Surrogate-model predictions

With ML-r2SCAN+rVV10, we obtain for a MoP(10-10)/Ta2Si(211) junction an ideal work of separation of 3.36 J m-2.

Calculations on a Cu(111)/PrHg(110) junction with ML-r2SCAN+rVV10 yield an ideal work of separation of 2.4 J m-2.

With ML-r2SCAN+rVV10, we obtain for an Yb(110)/TiO2(101) [I4_1/amd] junction (remark: this method failed a lab check: work of separation) an ideal work of separation of 1.98 J m-2.

With ML-r2SCAN+rVV10, we obtain for a LaZn(100)/polar orthorhombic ZrO2(110) junction (remark: this method failed a lab check: work of separation) an ideal work of separation of 2.05 J m-2.

With ML-r2SCAN+rVV10, we obtain for Sb(0001)/InTaO4(010) (remark: this method failed a lab check: a work of adhesion's change between two substrates) an ideal work of separation of 0.47 J m-2.

Calculations on a BaZnOS(010)/SrTiO3(100) junction with ML-r2SCAN+rVV10 yield an ideal work of separation of 0.54 J m-2.

Calculations on a Nb3B4(101)/TaS3(10-1) junction with ML-r2SCAN+rVV10 yield an ideal work of separation of 2.27 J m-2.

With ML-r2SCAN+rVV10, we obtain for a VFeSb(110)/Ba3MgNb2O9(10-12) junction an ideal work of separation of 1.47 J m-2.

With ML-r2SCAN+rVV10, we obtain for a Mo2C(010)/Pt2Si(101) junction an ideal work of separation of 3.66 J m-2.

With ML-r2SCAN+rVV10, we obtain for a La4Ti3O12(0001)/IrF3(0001) junction an ideal work of separation of 2.14 J m-2.

With ML-r2SCAN+rVV10, we obtain for a Fe(111)/Ta5N6(0001) junction an ideal work of separation of 2.68 J m-2.

With ML-r2SCAN+rVV10, we obtain for Ag(001)/NaCl(001) (remark: this method failed a lab check: a work of adhesion's change between two substrates) an ideal work of separation of 0.39 J m-2.

Calculations on P63/mmc InGaO3(10-10) on Cmcm Ta3N5(001) with ML-r2SCAN+rVV10 yield an ideal work of separation of 1.28 J m-2.

With ML-r2SCAN+rVV10, we obtain for an YGe3(010)/β-Co(111) junction an ideal work of separation of 3.64 J m-2.

With ML-r2SCAN+rVV10, we obtain for a TaC(100)/hexagonal GaN(10-10) junction (remark: this method failed a lab check: work of separation) an ideal work of separation of 1.8 J m-2.

With ML-r2SCAN+rVV10, we obtain for Fm-3m LaH2(110) on R-3 CaSnO3(10-14) (remark: this method failed a lab check: work of separation) an ideal work of separation of 2.1 J m-2.

With ML-r2SCAN+rVV10, we obtain for Sr(001)/C54-structured TiSi2(001) (remark: this method has passed no lab check, and failed one on pairs that react) an ideal work of separation of 1.44 J m-2.

With ML-r2SCAN+rVV10, we obtain for a MoB2(01-12)/MoGe2(001) junction an ideal work of separation of 3.38 J m-2.

Calculations on a Co2Al9(001)/BaAg2(112) junction with ML-r2SCAN+rVV10 yield an ideal work of separation of 1.87 J m-2.

Calculations on a CoPt(100)/triclinic HfZrO4(001) [baddeleyite (001)] junction with ML-r2SCAN+rVV10 (remark: this method failed a lab check: work of separation) yield an ideal work of separation of 1.97 J m-2.

With ML-r2SCAN+rVV10, we obtain for a ZrS3(001)/ScPtSb(110) junction an ideal work of separation of 0.89 J m-2.

With ML-r2SCAN+rVV10, we obtain for an Ag2F(01-11)/Pt(111) junction an ideal work of separation of 2.15 J m-2.

With ML-r2SCAN+rVV10, we obtain for a SrTl(110)/Ta2C(0001) junction an ideal work of separation of 2.41 J m-2.

With ML-r2SCAN+rVV10, we obtain for a Cu(110)/RbHoSe2(10-14) junction (remark: this method failed a lab check: work of separation) an ideal work of separation of 1.07 J m-2.

Calculations on I-42d CuAlSe2(110) on R-3m RbSmO2(10-14) with ML-r2SCAN+rVV10 yield an ideal work of separation of 0.9 J m-2.

With ML-r2SCAN+rVV10, we obtain for a Cu(110)/KTbS2(10-14) junction (remark: this method failed a lab check: work of separation) an ideal work of separation of 1.23 J m-2.

With ML-r2SCAN+rVV10, we obtain for a monoclinic Al2O3(100)/Bi2TeO5(100) junction an ideal work of separation of 0.5 J m-2.

With ML-r2SCAN+rVV10, we obtain for an InGaAs2(100) [zincblende (110)]/MgWO4(110) junction an ideal work of separation of 0.4 J m-2.

With ML-r2SCAN+rVV10, we obtain for P4/mmm MnAl(001) on P21/m Nb2Se3(10-1) an ideal work of separation of 1.57 J m-2.

Calculations on a Sr(10-10)/DyH2(111) junction with ML-r2SCAN+rVV10 yield an ideal work of separation of 0.82 J m-2.

With ML-r2SCAN+rVV10, we obtain for a Cu3Au(110)/SrZn2As2(0001) junction (remark: this method failed a lab check: work of separation) an ideal work of separation of 2.08 J m-2.

Calculations on Ce(111)/TaN-terminated ε-TaN-structured TaN(11−21) with ML-r2SCAN+rVV10 (remark: this method has passed no lab check, and failed one on pairs that react) yield an ideal work of separation of 3.44 J m-2.